Approximate values from a learned model for real and hypothetical materials:

We ran ML-BEEF-vdW, on RPBE's structures on the (11-23) surface of Pt2RuAu (R3m) and found that its BEEF-vdW-computed energy of adsorption for CH3 is 0.73 eV.
We ran ML-DD-r²SCANH with spin-orbit coupling on Al2SeO6 (P321, trigonal) and found that its estimated E_gap is 5.91 eV.
We ran ML-r²SCAN+rVV10 on non-crystalline Zn0.11Ge0.42Sb0.05Te0.42 (remark: a learned potential made the glass) and found that its E_form is 0.01 eV atom⁻¹.
We ran ML-r²SCAN+rVV10 with HSE06 band edges on the RbSmO2(0001)/KHoS2(10-11) heterojunction (remark: 4f levels left out) and found that its valence band step from KHoS2 to RbSmO2 is 1.61 eV.